Interstitial Li in AlF3 [R-3c] was studied in ML-r²SCAN with HSE06 band edges (remark: further charges may be stable), where its transition level above valence band (+1/0) equals 8.7 eV.

Within ML-r²SCAN, monoclinic Ca2V2O7 (calcium pyrovanadate) [P21/c] (calculated at 300 K) is found to have an isotopically pure lattice thermal conductivity of 2.8 W/(m K).

Within ML-r²SCAN, the (10-1) surface of CaNb2Cu2Ni2B2W2 [C2/c] is found to have an adsorption energy of H by r2SCAN of -1.0 eV.

Within ML-r²SCAN, an amorphous SiO2–HfO2 dielectric stack incorporating a layer of Ac–Pm–O with cation fractions of 75% Ac and 25% Pm (remark: a learned potential made the glass; this method failed a lab check; the HfO2 is largely crystalline) is found to have a threshold shift of -0.59 V.

a triclinic Cs8GeSb4(013) slab [P-1] was studied in an ML model of the study of adsorption in HSE06 (starting from r²SCAN+rVV10's structures), where its adsorption energy of CO by HSE06 equals -0.3 eV.

orthorhombic GeSb2O5 [Pnma] was studied in ML-r²SCAN+rVV10, where its mean electron mass equals 0.9 m_e.

Within ML-r²SCAN+rVV10, a monoclinic Sr7Ge5N4(001) slab [P21/m] is found to have a work function of 2.9 eV.

Within ML-r²SCAN with HSE06 band edges, substitutional Fe on the Y site in orthorhombic Y2S3 (yttrium sulfide) [Pnma] (growth conditions giving the lowest defect formation energy) (remark: further charges may be stable) is found to have a formation energy with Fermi level in mid gap of 1.4 eV.

rhombohedral ZnTa2O6 (zinc tantalate) [R3] was studied in ML-r²SCANh, where its electronic permittivity equals 4.7.

Within ML-HSE06+SOC, the InAs/Al0.1875In0.8125As interface (substrate: GaSb(110)) (remark: this method failed a lab check) is found to have an electron barrier from the first layer into the second of 0.2 eV.

β-Ga2O3 (-201) with a RhSn2 overlayer was studied in ML-r²SCAN with HSE06 band edges (remark: this method failed a lab check), where its electron barrier equals 0.6 eV.

Within ML-r²SCAN, triclinic Lu6In5SbO18 [P1] is found to have a static permittivity of 18.

Within ML-r²SCAN, tetragonal Ba2YTaO6 (barium yttrium tantalate) [I4/m] (remark: without LO-TO splitting) is found to have a top optical phonon of 817 cm-1.

Within ML-r²SCAN+rVV10 with HSE06 band edges, cubic C (111)/YF3 (010) is found to have a valence offset (film less substrate) of 3.8 eV.

Within ML-r²SCAN with HSE06 band edges, SiGe (110) with an AuPb2 overlayer (remark: this method failed a lab check) is found to have an electron barrier of 0.8 eV.

orthorhombic BaTiO3 (100)/RbI (110), coincidence cell 2 was studied in ML-r²SCAN+rVV10 with HSE06 band edges, where its valence offset (film less substrate) equals -1.4 eV.

Within ML-HSE06, hexagonal LuF3 (lutetium fluoride) [P63/mmc] is found to have an estimated band gap of 9.7 eV.

Within ML-r²SCAN, the amorphous ZrO2–Sc3Be interface (remark: a learned potential made the glass) is found to have a unrelaxed work of separation of 4.9 J/m².

monoclinic K2ZnSn14Te7S37 [Cm] was studied in ML-r²SCAN+rVV10, where its estimated band gap equals 0.9 eV.

the Ga0.0625In0.9375As/GaSb0.9375As0.0625 interface (substrate: In0.375Al0.625As(001)) was studied in ML-HSE06+SOC (remark: this method failed a lab check), where its hole barrier from the first layer into the second equals -0.7 eV.

Within ML-r²SCAN, Sc5PN6 [C2/m] is found to have an estimated band gap of 0.2 eV.

tetragonal MnPtHfO6 [P42nm] (calculated at 300 K) was studied in ML-r²SCAN+U, where its isotopically pure lattice thermal conductivity equals 15 W/(m K).

a tetragonal Al2TeS2(110) slab [I41md] (from the bulk band edges) was studied in ML-r²SCAN+rVV10, where its ionization energy equals 5.8 eV.

Ba3Gd2Zn3Te3O18 [Immm] was studied in ML-r²SCAN, where its electronic permittivity equals 4.1.

The (151) surface of Ca2Pt2Bi [Cmmm] was studied in ML-r²SCAN+rVV10, where its work function equals 3.5 eV.

Within ML-r²SCAN+rVV10, the Li (110)/Bi2O2Te (112) interface, coincidence cell 3 (remark: this method failed a lab check) is found to have a work of separation of 2.0 J/m².

Within ML-HSE06, orthorhombic Fr2TeS2 [Cmc21] is found to have an estimated band gap of 2.0 eV.

hexagonal Ta6Al5 [P63/mmc] was studied in ML-r²SCAN, where its energy of formation equals -0.3 eV/atom.

tetragonal Sc2Ni4SbP3 [P-4m2] was studied in ML-r²SCAN, where its estimated band gap equals 0.0 eV.

Within ML-r²SCAN+rVV10 with HSE06 band edges, substitutional F on the Te site in rhombohedral BiSiTe3 [R-3] (growth conditions giving the lowest defect formation energy) (remark: further charges may be stable) is found to have a formation energy with Fermi level in mid gap of 1.4 eV.

Within ML-r²SCAN+rVV10, amorphous Hf60Si22Ni18 oxide (remark: a learned potential made the glass) is found to have a density of 7.4 g/cm³.

Within ML-r²SCAN, non-crystalline aluminum silicon oxynitride (Al0.5Si0.5O0.93N0.546) (remark: a learned potential made the glass) is found to have a formation energy of -2.2 eV/atom.